Machine-learning estimates, not calculations

With ML-predicted HSE06, we obtain for the (Ag_Si–Sr_Si) defect complex in hafnon (hafnium(IV) silicate) (remark: shallow levels aren't counted) a (-/2-) charge transition level above the VBM of 2.4 eV.
Calculations on the (Al_In–S_O) defect complex in cubic diindium trioxide with ML-HSE06 yield a pair binding energy (positive means attraction) for (Al_In-S_O) (q = +6) from Al_In (q = 0) + S_O (q = +6) of 1.15 eV.
Calculations on the (K_Sn–S_O) defect complex in alpha-tin(II) oxide with ML-predicted HSE06 yield a pair binding energy (positive means attraction) for Fermi energy at the conduction band edge of -0.06 eV.
With ML-estimated HSE06, we obtain for the (B_Si–Mg_Si) defect complex in disilicon dinitride oxide (Si₂N₂O) in Cmc2₁, orthorhombic a pair binding energy (positive means attraction) for neutral pair from neutral constituents of 1.44 eV.
Calculations on the (Mg_Zr–S_O) defect complex in m-zirconium(IV) oxide with estimated HSE06 (remark: shallow levels aren't counted) yield a (2+/0) charge transition level above the VBM of 2.15 eV.
With ML-predicted HSE06, we obtain for the (Ag_Si–Se_Si) defect complex in diamond cubic elemental silicon a pair binding energy (positive means attraction) for neutral pair from neutral constituents of 2.24 eV.
With surrogate HSE06, we obtain for B on Si's site next to Be on Si's site in 3C-SiC in F-43m a pair binding energy (positive means attraction) for neutral pair from neutral constituents of 0.63 eV.
With ML-r2SCAN, we obtain for interstitial W diffusion in scandium sesquioxide (Sc₂O₃) in Ia3̄, cubic (bixbyite, +1 charge state) a migration barrier of 2.12 eV.
Calculations on the (B_Mg–La_Mg) defect complex in rock-salt magnesium monoxide with estimated HSE06 (remark: shallow levels aren't counted) yield a (2+/+) charge transition level above the VBM of 5.25 eV.
Calculations on the (B_Al–Nb_Al) defect complex in wurtzite aluminium nitride with ML-estimated HSE06 yield a pair binding energy (positive means attraction) for (B_Al-Nb_Al) (q = -2) from B_Al (q = 0) + Nb_Al (q = -2) of 0.68 eV.
Calculations on the (Naᵢ–Naᵢ) defect complex in α-quartz silicon(IV) oxide with ML-HSE06 (remark: shallow levels aren't counted) yield a (2+/0) charge transition level above the VBM of 5.13 eV.
Calculations on the (v_Zn–Cᵢ) defect complex in cubic zinc monosulfide with ML-predicted HSE06 (remark: shallow levels aren't counted) yield a (2+/0) charge transition level above the VBM of 0.38 eV.